Estimated by a model fitted to DFT

Calculations on the first-neighbour pair formed by As substituting for O and a single B atom replacing Be in wurtzite BeO with estimated HSE06 yield an association energy for As_O(-1) + B_Be(-3) → As_O–B_Be(-4) of 0.62 eV.
Calculations on a single Li atom replacing Hf and the H interstitial side by side in monoclinic HfO2 with surrogate HSE06 yield a binding energy associated with Li_Hf(-3) + H_i(+1) → Li_Hf–H_i(-2) of 1.64 eV.
Calculations on N at a site normally held by O and Mg substituting for La on neighbouring sites in hexagonal La2O3 (P-3m1) with ML-predicted HSE06 yield a fixed-charge binding energy (q = +4) of 2.23 eV.
With surrogate HSE06, we obtain for the first-neighbour pair formed by the Fe-on-Sc substitution and one I atom in place of a host O atom in bixbyite Sc2O3 a binding energy of the +3 complex of 0.69 eV.
With ML-HSE06, we obtain for one Mg atom in place of a host Hf atom paired with interstitial Cu at nearest-neighbour distance in HfZrO4 (Pc) (an ordered alloy) a binding energy (positive if they attract) (Fermi level at the conduction band's bottom) of 0.19 eV.
With surrogate HSE06, we obtain for one Mo atom in place of a host Ga atom and substitutional Al on the Ga site side by side in wurtzite GaN (P63mc) a defect-pair binding energy for Al_Ga(0) + Mo_Ga(+2) → Al_Ga–Mo_Ga(+2) of -0.05 eV.
Calculations on a complex of a single Fe interstitial and the Cr_i defect at nearest-neighbour separation in monoclinic ZrO2 (P21/c) with surrogate HSE06 yield a binding energy of the complex formed via Cr_i(0) + Fe_i(0) → Cr_i–Fe_i(0) of 0.53 eV.
Calculations on the nearest-neighbour pair of a single Ga atom replacing N and the Ga_Al substitutional defect in wurtzite AlN (P63mc) with ML-predicted HSE06 yield a binding energy with the Fermi level at mid-gap of 0.32 eV.
Calculations on the nearest-neighbour pair of substitutional C on the O site and Nb substituting for Sn in rutile SnO2 (P42/mnm) with ML-HSE06 yield a binding energy with the Fermi level at mid-gap of -0.54 eV.
With estimated HSE06, we obtain for Be on the C sublattice immediately neighbouring a single Be atom replacing C in diamond a complex binding energy, Be_C(-1) + Be_C(0) → Be_C–Be_C(-1) of 3.39 eV.
With estimated HSE06, we obtain for H at an interstitial site as a nearest neighbour of the La-on-Ga substitution in zinc-blende GaAs (F-43m) a binding energy at E_F = the valence band's top of 0.36 eV.
Calculations on a complex of substitutional Au on the Si sublattice and a V_C vacancy in 4H-SiC with estimated HSE06 yield a binding energy when E_F lies at the valence band's top of 2.15 eV.
Calculations on a complex of N on the O site and a C interstitial in α-Al2O3 with surrogate HSE06 yield a pair binding energy (N_O(-1) + C_i(-2) → N_O–C_i(-3)) of -0.47 eV.
With ML-HSE06, we obtain for a complex of a lithium interstitial and an oxygen atom at an interstitial site in α-quartz SiO2 a binding energy (positive if they attract) (Fermi level at the conduction band's bottom) of 1.01 eV.
With ML-HSE06, we obtain for a single Cr interstitial and substitutional In on the Ga site on neighbouring sites in beta-Ga2O3 (C2/m) a binding energy for In_Ga(0) + Cr_i(+3) → In_Ga–Cr_i(+3) of -0.07 eV.
With ML-HSE06, we obtain for B on Ce's site next to interstitial Na in ceria (CeO2) (Fm-3m) a binding energy of the 0 complex of 0.94 eV.